Within ML-hybrid DFT (HSE06), a Ru_Mg center in ordered MgSe0.5S0.5 [P3m1, #156] (remark: further charges may be stable) is found to have a (+1/0) level relative to the valence band maximum of 1.4 eV.